Estimated by a model fitted to DFT

ML-r²SCAN+rVV10 gives hexagonal Zr5Al3C(10-10) with a cubic Nb(100) overlayer an ideal work of separation (W_sep) of 3.54 J/m².
ML-r²SCAN+rVV10 gives cubic Rh(110) with a TiSi2(010) [Cmcm] overlayer an ideal work of separation (W_sep) of 5.46 J/m².